ML estimates for known or invented materials.

ML-DFT-r2SCAN predicts that Nb6PtCu2 [P-62m] has a reflectance at 450 nm of 57.3 %.